A fitted model's guesses for materials that may not exist:

| formula | symmetry | theory | reflectance (633 nm) [%] |
|---|---|---|---|
| CaZn₂Ir₂ | I4/mmm | ML-r²SCAN | 57.4 |
| La₂MgAg₂ | P4/mbm | ML-r²SCAN | 59.6 |
| Mg₃OIr₁₂ | P4/mmm | ML-r²SCAN | 72.8 |
| ordered Al₀.₅Ga₀.₅Si₄Pd₃ | P31m | ML-r²SCAN | 47.6 |
| TiNi₉Zn₂ | P4/mmm | ML-r²SCAN | 67.8 |
| Y₃Si₂Al₇ | R3̄m | ML-r²SCAN | 65.5 |
| ordered PtGa₀.₅In₀.₅ | C2 | ML-r²SCAN | 54.6 |
| Ba₄Ag₃Au | Pmm2 | ML-r²SCAN | 55.4 |
| Yb₃Mg₂Mn₅Al₂B₃ | R3m | ML-r²SCAN | 54.5 |
| TiRu₂Ir₉ | P4/mmm | ML-r²SCAN | 70.6 |
| SrPtGe2 | Cmcm | ML-r²SCAN | 47.0 |
| YMgSc₄O₈ | C222₁ | ML-r2SCAN+rVV10 | 9.5 |
| CoNi₂Sb₆ | P3̄1m | ML-r²SCAN | 64.0 |
| AlFeCoAu | I4̄ | ML-r²SCAN | 56.0 |
| YPt₂Au₂ | P2₁/m | ML-r²SCAN | 53.0 |
| Sc₄Zn₂Ga₅ | P2/m | ML-r²SCAN | 51.3 |
| HfCuZn₂ | Cmcm | ML-r²SCAN | 55.8 |
| Nb₈N₅ | P4̄m2 | ML-r²SCAN | 58.7 |
| Ba₂MnGa₄Ni₃Pt₂ | R3m | ML-r²SCAN | 55.4 |
| Li₂Ti₆V₉Zn₆Re₃ | P2 | ML-r²SCAN | 57.7 |
| MgHf₂Nb | P4/mmm | ML-r²SCAN | 53.1 |
| Zr₃Se₃S | Cm | ML-r2SCAN+rVV10 | 44.3 |
| Mg₄Sc₄ZnNi | Imm2 | ML-r²SCAN | 60.1 |
| Ta₂PdIr | Cmmm | ML-r²SCAN | 60.1 |